Surrogate-model predictions

TiAl(110) deposited on BaMoO3(100) | ML-estimated r2SCAN+rVV10 | work of separation: 3.56 J/m²
BeTe(110) deposited on NdScO3(001) | ML-estimated r2SCAN+rVV10 | work of separation: 1.74 J/m²
TiRu(100) deposited on Ca4Al6O13(100) | ML-estimated r2SCAN+rVV10 (remark: this method failed a lab check: work of separation) | work of separation: 2.44 J/m²
In(101) deposited on hexagonal CdSe(10-10) | ML-estimated r2SCAN+rVV10 (remark: this method failed a lab check: work of separation) | work of separation: 0.54 J/m²
Sr3V2O8(01-12) deposited on GaS(0001) | ML-estimated r2SCAN+rVV10 | work of separation: 0.26 J/m²
Ti3O(10-11) deposited on ZnTe(110) | ML-estimated r2SCAN+rVV10 (remark: this method failed a lab check: work of separation) | work of separation: 2.05 J/m²
Co2FeAl(100) deposited on cubic PbTiO3(110) | ML-estimated r2SCAN+rVV10 (remark: this method failed a lab check: work of separation) | work of separation: 1.96 J/m²
P63/mmc Ti(0001) on Pnma SrCaGe(100) | ML-estimated r2SCAN+rVV10 (remark: this method failed a lab check: work of separation) | work of separation: 1.46 J/m²
HfSiS(001) deposited on Po(100) | ML-estimated r2SCAN+rVV10 | work of separation: 0.46 J/m²
Au(111) deposited on Sc2C(0001) | ML-estimated r2SCAN+rVV10 | work of separation: 3.47 J/m²
Hf2S(0001) deposited on ZnO(0001)A | ML-estimated r2SCAN+rVV10 (remark: this method failed a lab check: work of separation) | work of separation: 3.95 J/m²
NbB(010) deposited on ZnCl2(110) | ML-estimated r2SCAN+rVV10 (remark: this method failed a lab check: work of separation) | work of separation: 1.57 J/m²
YZn(100) deposited on TlSbTe2(11-20) | ML-estimated r2SCAN+rVV10 (remark: this method failed a lab check: work of separation) | work of separation: 2.26 J/m²
Ce(001) on IrO2(101) (rutile structure) | ML-estimated r2SCAN+rVV10 (remark: this method has passed no lab check, and failed one on pairs that react) | work of separation: 5.68 J/m²
LaGaO3(100) deposited on LaN(100) | ML-estimated r2SCAN+rVV10 | work of separation: 1.03 J/m²
TiRu(110) deposited on CdSnAs2(110) | ML-estimated r2SCAN+rVV10 (remark: this method failed a lab check: work of separation) | work of separation: 2.59 J/m²
K2Se(110) deposited on Sr3V2O8(01-12) | ML-estimated r2SCAN+rVV10 | work of separation: 0.93 J/m²
F-43m CdTe(110) on P-3m1 CaCd2Sb2(10-11) | ML-estimated r2SCAN+rVV10 | work of separation: 0.39 J/m²
Nb3B2(110) deposited on TiC(100) | ML-estimated r2SCAN+rVV10 | work of separation: 3.73 J/m²
Co2Al9(001) deposited on LiAlGe(110) | ML-estimated r2SCAN+rVV10 (remark: this method failed a lab check: work of separation) | work of separation: 1.81 J/m²
ZnSnP2(100) deposited on K2SO4(001) | ML-estimated r2SCAN+rVV10 | work of separation: 0.17 J/m²
Pnma Li3PO4(100) on Pmn21 Cu2ZnSiS4(110) | ML-estimated r2SCAN+rVV10 | work of separation: 0.39 J/m²
HoTe(100) deposited on VP(10-10) | ML-estimated r2SCAN+rVV10 | work of separation: 1.43 J/m²
La2SiO5(100) deposited on LiCl(100) | ML-estimated r2SCAN+rVV10 | work of separation: 0.78 J/m²